A fitted model's guesses for materials that may not exist (not simulated directly)

ML-GGA-PBEsol predicts that Ir3Ru in P-6m2, #187 has a resistivity ρ at 300 K of 8 uOhm cm.

ML-r²SCAN predicts that Li5V4N8 in C2, #5 has a resistivity ρ at 300 K of 87 uOhm cm.

ML-r²SCAN predicts that CaPdZn3 in I4mm, #107 has a resistivity ρ at 300 K of 14 uOhm cm.

ML-PBEsol with spin–orbit coupling gives CaIn9 in P63mc, #186 a resistivity ρ at 300 K of 40 uOhm cm.

ML-GGA-PBEsol predicts that Pd6Zn5In in Cmmm, #65 has a resistivity ρ at 300 K of 5 uOhm cm.

ML-r²SCAN gives Mo2PbSe in R-3m, #166 a resistivity ρ at 300 K of 64 uOhm cm.

ML-r²SCAN predicts that Gd3PdSb5 in P63/mcm has a resistivity ρ at 300 K of 52 uOhm cm.

ML-GGA-PBEsol gives Sc4ON5 in Immm a resistivity ρ at 300 K of 47 uOhm cm.

ML-r²SCAN gives MnIr in I41/amd, #141 a resistivity ρ at 300 K of 18 uOhm cm.

ML-r²SCAN predicts that Zn7GaAg4Pt4 in R-3m, #166 has a resistivity ρ at 300 K of 10 uOhm cm.

ML-GGA-PBEsol predicts that Hf2Er2C3 in P4mm, #99 has a resistivity ρ at 300 K of 27 uOhm cm.

ML-r²SCAN predicts that OsGeSi in P4mm, #99 has a resistivity ρ at 300 K of 39 uOhm cm.

ML-r²SCAN predicts that BaSr5 in P6/mmm, #191 has a resistivity ρ at 300 K of 43 uOhm cm.

ML-r²SCAN gives Ta6O5 in Ibam, #72 a resistivity ρ at 300 K of 82 uOhm cm.

ML-r²SCAN gives Tb2RhAl3 in P63/mmc a resistivity ρ at 300 K of 53 uOhm cm.

ML-PBEsol with spin–orbit coupling predicts that HfTa2Ge18Te12 in Fm-3m has a resistivity ρ at 300 K of 82 uOhm cm.